Surrogate-model predictions

When a pair made of an interstitial Co atom and a vacant B site in h-BN (P63/mmc) is calculated with estimated HSE06, the binding energy Eb (Fermi level at the conduction band minimum, isolated defects minus complex) is 4.16 eV.

When a pair made of a Pd-for-C substitution and an Al-for-Si substitution in 4H-SiC is calculated with estimated HSE06, the binding energy Eb (Al(Si) (q = 0) + Pd(C) (q = +2) -> (Al(Si)-Pd(C)) (q = +2), isolated defects minus complex) is 1.73 eV.

When a pair made of Sn at a substitutional site and Pd at a substitutional site in diamond cubic Si (Fd-3m) is calculated with ML-predicted HSE06, the binding energy Eb (Pd(Si) (q = +1) + Sn(Si) (q = 0) -> (Pd(Si)-Sn(Si)) (q = +1), isolated defects minus complex) is 0.24 eV.

We ran ML-estimated HSE06 on Fe on Hf's site next to Si on Hf's site in monoclinic HfO2 (P21/c) (remark: shallow levels aren't counted) and found that its (0/+) charge transition level above the VBM is 0.82 eV.

We ran estimated HSE06 on a pair made of a Sr-for-Hf substitution and a Na-for-Zr substitution in ordered Hf0.5Zr0.5O2 (Pc) (long-range-ordered alloy) (remark: shallow levels aren't counted) and found that its (3-/-) charge transition level below the CBM is 4 eV.

When Mg on Al's site next to Zr on La's site in rhombohedral LaAlO3 (R-3c) is calculated with ML-HSE06, the binding energy Eb (neutral defects, isolated defects minus complex) is 4.84 eV.

When Sb migration by the interstitial mechanism in YF3 (Pnma) (orthorhombic, charge +5) is calculated with surrogate r²SCAN, the migration barrier is 2.29 eV.

We ran estimated HSE06 on In on Al's site next to a vacancy of Al in wurtzite AlN (P63mc) and found that its binding energy Eb (neutral defects, isolated defects minus complex) is 0.09 eV.

When Li on Ga's site next to Se on As's site in zinc-blende GaAs (F-43m) is calculated with ML-HSE06, the binding energy Eb (Li(Ga) (q = -2) + Se(As) (q = +1) -> (Li(Ga)-Se(As)) (q = -1), isolated defects minus complex) is 1.08 eV.

We ran ML-estimated HSE06 on B(i) migration in rutile GeO2 (P42/mnm) (charge state -1) and found that its migration barrier is 1.88 eV.

When F on O's site next to Mn on Mg's site in MgO (Fm-3m) is calculated with ML-HSE06, the binding energy Eb (Fermi level at the conduction band minimum, isolated defects minus complex) is 0.96 eV.

When a pair made of an interstitial K atom and a Li-for-Si substitution in α-quartz SiO2 is calculated with ML-predicted HSE06 (remark: shallow levels aren't counted), the (0/+) charge transition level below the CBM is 6.59 eV.

We ran estimated HSE06 on a pair made of an interstitial Mn atom and an interstitial Cu atom in theta-Al2O3 (C2/m) and found that its binding energy Eb (neutral defects, isolated defects minus complex) is 1.18 eV.

We ran estimated HSE06 on a pair made of a Si-for-Zr substitution and a B-for-Zr substitution in m-ZrO2 and found that its binding energy Eb (B(Zr) (q = +2) + Si(Zr) (q = +1) -> (B(Zr)-Si(Zr)) (q = +3), isolated defects minus complex) is 0.76 eV.

We ran estimated HSE06 on a pair made of an Y-for-Sn substitution and a N-for-O substitution in tetragonal rutile SnO2 and found that its binding energy Eb (N(O) (q = +2) + Y(Sn) (q = -1) -> (N(O)-Y(Sn)) (q = +1), isolated defects minus complex) is 1.39 eV.

When Ge(i) migration in β-Ga2O3 (C2/m) (charge state 0) is calculated with ML-predicted r²SCAN, the migration barrier is 0.52 eV.

We ran ML-predicted HSE06 on Nb on Ti's site next to interstitial C in anatase TiO2 (I41/amd) and found that its binding energy Eb (Nb(Ti) (q = +1) + C(i) (q = +1) -> (Nb(Ti)-C(i)) (q = +2), isolated defects minus complex) is -0.03 eV.

We ran ML-HSE06 on Li on Zn's site next to Sb on Zn's site in zinc-blende ZnSe (F-43m) (remark: shallow levels aren't counted) and found that its (-/0) charge transition level above the VBM is 2.28 eV.

We ran estimated HSE06 on a pair made of a Ti-for-Si substitution and a Ga-for-Si substitution in zircon-type HfSiO4 and found that its binding energy Eb (Fermi level at the conduction band minimum, isolated defects minus complex) is -0.62 eV.

We ran ML-estimated r²SCAN on Ge(i) migration in fluorite-type CaF2 (Fm-3m) (charge state 0) and found that its migration barrier is 0.75 eV.

We ran ML-predicted HSE06 on Br on N's site next to interstitial Ni in wurtzite GaN (P63mc) and found that its binding energy Eb (Br(N) (q = +2) + Ni(i) (q = +1) -> (Br(N)-Ni(i)) (q = +3), isolated defects minus complex) is -1.05 eV.

When a pair made of a Zr-for-La substitution and a F-for-O substitution in hexagonal La2O3 is calculated with estimated HSE06, the binding energy Eb (F(O) (q = -1) + Zr(La) (q = -1) -> (F(O)-Zr(La)) (q = -2), isolated defects minus complex) is 0.32 eV.